Approximate values from a learned model for materials that may not exist (not simulated directly)

According to ML-r2SCAN, the (123) surface of Rb₈Sb₂Se (Immm) has a surface energy of 0.2 J m-2.
At the ML-r2SCAN level, the (110) surface of Pb₄Sn₂NbSbO₁₃ (C2) shows a surface energy of 1.0 J m-2.
According to ML-r2SCAN+rVV10, the (111) surface of Sr₄(O₂)F₆ (Cmmm) has a surface energy of 0.6 J m-2.
At the ML-r2SCAN+rVV10 level, the (021) surface of SrMgF₄ (Cmc2₁) shows a surface energy of 0.8 J m-2.
According to ML-r2SCAN, the (210) surface of RhGe₃₂Si₃₁ (P4̄3m) has a surface energy of 1.3 J m-2.
At the ML-r2SCAN level, the (111̄) surface of Ti₃Pd₇ (C2/m) shows a surface energy of 2.0 J m-2.
At the ML-r2SCAN level, the (01-15) surface of FeNi2Co2 (R-3m) shows a surface energy of 2.3 J m-2.
At the ML-PBEsol level, the (001) surface of ScRh2Na3 (P4/mmm) shows a surface energy of 0.2 J m-2.
According to ML-r2SCAN, the (001) surface of KSb₃O₄Cl₂ (Amm2) has a surface energy of 0.2 J m-2.
At the ML-r2SCAN+U level, the (001) surface of MgCoP₂O₇ (P1) shows a surface energy of 0.7 J m-2.
According to ML-r2SCAN, the (101̄4) surface of LiRu₇N (R3̄m) has a surface energy of 2.3 J m-2.
According to ML-r2SCAN, the (101̄) surface of HRhBi (P2₁/c) has a surface energy of 0.5 J m-2.